Machine-learning estimates, not calculations

Sb<sub>2</sub>Te<sub>3</sub>(0001) on a hexagonal CdSe(10-10) substrate by ML-estimated r²SCAN+rVV10 => ideal work of separation (W<sub>sep</sub>) 0.3 J/m^2
Cu<sub>2</sub>O(111) on a SnS(100) substrate by ML-estimated r²SCAN+rVV10 => ideal work of separation (W<sub>sep</sub>) 0.9 J/m^2
Nb<sub>3</sub>Sn(110) on a LiAlSi(110) substrate by ML-estimated r²SCAN+rVV10 (remark: this method failed a lab check: work of separation) => ideal work of separation (W<sub>sep</sub>) 3.3 J/m^2
VTc(111) on a Li<sub>3</sub>P(10-10) substrate by ML-estimated r²SCAN+rVV10 (remark: this method failed a lab check: work of separation) => ideal work of separation (W<sub>sep</sub>) 2.4 J/m^2